Rough figures, taken from calculations and perturbed at random.

At the approximate DFT-HSE06 level, the binding energy (positive if they attract) (Fermi level at the valence band's top) for a Ga$_\text{Si}$-C$_\text{Si}$ pair in low quartz (SiO$_2$) (remark: the host may rearrange around C_Si–Ga_Si(+1)) is about 0.85 eV.
Note on a Zr$_\text{Sc}$-Al$_\text{Sc}$ pair in cubic Sc$_2$O$_3$ (Ia$\bar{3}$): binding energy (positive if they attract) (Al_Sc(0) + Zr_Sc(-1) → Al_Sc–Zr_Sc(-1)) with approximate DFT-r2SCAN is 0.05 eV.
With exchange and correlation described by approximate DFT-r2SCAN, the binding energy (positive if they attract) (N_Ge(-1) + Si_Ge(0) → N_Ge–Si_Ge(-1)) for a Si$_\text{Ge}$-N$_\text{Ge}$ pair in α-Ge is 0.3 eV.
The approximate PBE0 functional places the binding energy (positive if they attract) (B_Be(+1) + v_O(+2) → B_Be–v_O(+3)) for a V$_\text{O}$-B$_\text{Be}$ pair in wurtzite BeO (remark: B_Be–v_O can rearrange into a lower defect) at -1.35 eV.
Entry for O on As's site next to Zn on Ga's site in zinc-blende GaAs (F-43m) (remark: the host may rearrange around O_As(-1)): approximate DFT-HSE06 binding energy (positive if they attract) (Fermi level at the conduction band's bottom) = -0.1 eV.
Turning to a S$_\text{O}$-Cl$_\text{O}$ pair in beta-Ga$_2$O$_3$ (C2/m) (remark: Cl_O–S_O(+5) may not be converged; S_O(+4) may not be converged; the host may rearrange around S_O(+4)), the approximate DFT-HSE06 binding energy (positive if they attract) (Cl_O(+1) + S_O(+4) → Cl_O–S_O(+5)) amounts to -1.0 eV.
Turning to a V$_\text{Mo}$-Nb$_\text{Mo}$ pair in 2H-MoS$_2$, the approximate DFT-HSE06 binding energy (positive if they attract) (Fermi level at mid-gap) amounts to -0.11 eV.
